V3B2/SiGe(001) Schottky contact | ML-r2SCAN with HSE06 band edges (remark: this method failed a lab check) | Schottky barrier height for electrons: 0.62 eV
Y5Sn3/Ga2AsP(001) Schottky contact | ML-r2SCAN with HSE06 band edges (remark: this method failed a lab check) | Schottky barrier height for electrons: 0.77 eV
ScCu2Ga on InP(001) | ML-r2SCAN with HSE06 band edges (remark: this method failed a lab check) | Schottky barrier height for electrons: 0.07 eV
La3Sn7/Si(110) Schottky contact, with Ti segregated at the interface | ML-r2SCAN with HSE06 band edges (remark: this method failed a lab check) | Schottky barrier height for electrons: 0.52 eV